# Learned estimates of DFT results for possibly hypothetical materials

ML-r2SCAN+U run on CsPtO2 (Cmcm), (021) surface, from the bulk band edges finished: ionization energy = 3.44 eV
ML-r2SCAN+rVV10 run on C15H8As7Se (P-1) finished: electron effective mass = 2.16 electron masses
ML-DFT-r2SCAN run on AgY2F7 (R-3m) finished: bulk modulus = 89 GPa
ML-DFT-r2SCAN run on GeSi7(111) surface (I213) finished: ionization energy = 5.01 eV
ML-r2SCAN with hybrid band edges run on amorphous Zr0.9Ta0.1O2.05 on monolayer MoS2 (remark: a learned potential made the glass; this method failed a lab check) finished: electron barrier = 1.75 eV
ML-r2SCAN with HSE06's shift run on amorphous Ge50In28Al22 oxide (remark: a learned potential made the glass; this method failed a lab check) finished: estimated Tauc gap = 3.48 eV
ML-DFT-r2SCAN run on Ta5B6/AlGaN2 (0001) interface finished: interface energy = 1.47 J/m²
ML-r2SCAN+rVV10 run on TiN (001)/rhenium trioxide-type ReO3 (110) interface (remark: this method failed a lab check) finished: work of separation = 1.77 J/m²
ML-DFT-r2SCAN run on PtPb4 on SiGe(001) finished: interface energy = 0.59 J/m²
ML-DFT-HSE06 run on AlSbSe2S2 (P-1) finished: formation energy = -0.56 eV per atom
ML-DFT-HSE06 run on La4AsPS2 (P2/m) finished: estimated band gap = 0.00 eV
ML-DFT-r2SCAN run on NaSi6N4 (P1) finished: electronic permittivity by r2SCAN = 6.74
ML-r2SCAN+rVV10 run on InRb2NaCl4 (P2/m) finished: hole mass = 3.3 m_e
ML-DFT-r2SCAN run on Sr3N2 (Ia-3) finished: electron effective mass = 0.268 electron masses
ML-r2SCAN+rVV10 run on YNaK2Br6 (P21/c) finished: electron effective mass = 6.5 electron masses
ML-DFT-HSE06 run on MoCeLi2F8 (R-3) finished: estimated band gap = 3.95 eV
ML-DFT-r2SCAN run on Sr5V4Sn2O2 (P-3), (0001) surface finished: work function = 2.69 eV
ML-DFT-r2SCAN run on Si0.04Te0.04Se0.92 glass (remark: a learned potential made the glass) finished: static dielectric constant = 8.6
ML-DFT-HSE06 run on Si2BAs(101) surface (I-42d), from the bulk band edges finished: ionization energy = 5.13 eV
ML-r2SCAN+rVV10 with HSE06 band edges run on In2Zn3Te6 (R3), Te_{In} defect, in the growth that favours it most (remark: further charges may be stable) finished: formation energy with Fermi level in mid gap = 1.40 eV
ML-DFT-r2SCAN run on WRh9Ir4Sn7Ca (P-1) finished: formation energy = -0.37 eV per atom
ML-DFT-r2SCAN run on TaHf (Cmcm) finished: plasma frequency = 4.86 eV
ML-DFT-HSE06 run on C2H6KGe4O4As (Fdd2) finished: electronic permittivity = 3.36
ML-DFT-r2SCAN run on K2Pd3Se4 (Fddd) (remark: without LO-TO splitting) finished: highest zone-center phonon = 251 cm⁻¹
ML-DFT-r2SCAN run on Lu3GeS2(111) surface (C2/c) finished: work function = 2.96 eV
ML-DFT-r2SCAN run on Sr3Si4P6 (P21/m), at 300 K finished: isotopically pure lattice thermal conductivity = 1.98 W/(m K)
ML-DFT-r2SCAN run on CdSr5S6 (P31m) finished: electronic permittivity by r2SCAN = 4.53
ML-r2SCAN+rVV10 run on CuZn(110) on NiSi2(111) (fluorite structure) (remark: this method failed a lab check) finished: work of separation = 2.32 J/m²
an ML model of a dielectric-dependent hybrid + SOC run on KTaO3/La0.5Bi0.5ScO3 heterojunction, coherently strained to (001)-oriented Ca0.5Pb0.5Zr0.5Ge0.5O3 (remark: this method failed a lab check) finished: electron barrier from the first layer into the second = 1.05 eV
ML-HSE06 + SOC run on In0.875Al0.125As0.4375Sb0.5625/In0.5Al0.5As0.4375Sb0.5625 heterojunction, coherently strained to (001)-oriented AlAs0.0625Sb0.9375 (remark: this method failed a lab check) finished: hole barrier from the first layer into the second = 0.27 eV
ML-r2SCAN+U run on Os2MnBa3O9 (P-3m1) finished: hole mass = 2.93 m_e
ML-r2SCAN+rVV10 run on H28C24Br4O9 (I212121) finished: estimated band gap = 3.39 eV